crystal  symmetry  system  method  remark  result
cubic Y3Al5O12(100) on an orthorhombic MgSiN2(100) substrate  -  -  ML-r2SCAN+rVV10 with HSE06 band edges  -  valence band offset ΔE_v (positive if lower in the substrate) -1.90 eV
MgGa6GeP8  I-42m  -  ML-r2SCAN  -  formation energy from the elements -0.48 eV/atom
NbMn  Pm-3m  -  ML-r2SCAN  -  G-modulus 109 GPa
KTaO3–BiSc0.75Ga0.25O3 heterointerface, (001) orientation, at the in-plane lattice constant of Sr0.5Pb0.5SnO3  -  -  an ML model of a dielectric-dependent hybrid + spin-orbit coupling  this method failed a lab check  valence band offset ΔE_v (positive if lower in the second layer) -0.69 eV
CaSnO3/BaSnO3 on SrTiO3(001)  -  -  an ML model of a dielectric-dependent hybrid + spin-orbit coupling  this method failed a lab check  valence band offset ΔE_v (positive if lower in the second layer) -0.16 eV
Bi3TaO8  Pc  Bi vacancy migration, ion charge: 2, path: the easiest  ML-HSE06 on a learned potential's paths  -  migration barrier 2.21 eV
CaNi2O4  I41/a  (211) surface  ML-r2SCAN  -  ionization energy 4.75 eV
Ba4HfTe2IrO12  Cc  -  ML-HSE06  -  optical dielectric constant 4.81
BaSr2Bi2  P-3m1  vacancy on the Sr sublattice, in the growth that favours it most  ML-r2SCAN+rVV10 with HSE06 band edges  further charges may be stable  defect formation enthalpy with the Fermi energy at midgap 1.78 eV
NiSi2O8  C2/m  -  ML-r2SCAN  -  hole mass 7.6 m_e
interface between Sc(0001) and ε-TaN-structured TaN(10−11)  -  -  ML-r2SCAN+rVV10  this method failed a lab check  ideal work of separation 4.06 J/m2
amorphous La66As34 oxynitride with 24% N  -  -  ML-r2SCAN  a learned potential made the glass  estimated electronic gap counting tail states 2.92 eV
Sr4CaSi6Pd6  P4/mbm  -  ML-r2SCAN  -  Drude plasma frequency 3.64 eV
In0.25Al0.625Ga0.125As–Ga0.3125In0.6875As heterointerface, (001) orientation, at the in-plane lattice constant of InP  -  -  ML-HSE06 + spin-orbit coupling  this method failed a lab check  conduction band offset ΔE_c (positive if lower in the first layer) -0.83 eV
FeRh2  Cmcm  -  ML-r2SCAN  -  Drude plasma frequency 3.81 eV
amorphous GeAsTeSe (atomic ratio Ge:As:Te:Se = 16:13:39:32)  -  -  ML-r2SCAN with HSE06's shift  a learned potential made the glass; this method failed a lab check  estimated E_Tauc 0.96 eV
Zr2Cr2Sb2As2O15  P-3m1  -  ML-r2SCAN+U  -  average electron effective mass 0.93 m_e
hexagonal Ti(0001) deposited on AlB2-type YbSi2(11-21)  -  -  ML-r2SCAN+rVV10  this method failed a lab check  ideal work of separation 3.52 J/m2
LiAgSnS3  Cc  -  ML-r2SCAN  -  bulk modulus B_0 42.0 GPa
Li3TaTe4  P1  -  ML-r2SCAN  -  static ε_r 8.5
GeS2  R-3m  O dopant on a Ge site, in the growth that favours it most  ML-r2SCAN+rVV10 with HSE06 band edges  further charges may be stable  defect formation enthalpy with the Fermi energy at midgap 2.16 eV
Rh12Ir3Pt  P4/mmm  -  ML-r2SCAN  -  estimated E_g 0.00 eV
CsAsO2  Pbcm  -  ML-r2SCAN  -  static ε_r 7.1
Pb2WO5  Cc  O migration by the vacancy mechanism, charge: -2, path: the easiest  ML-r2SCAN on a learned potential's paths  -  migration barrier 0.47 eV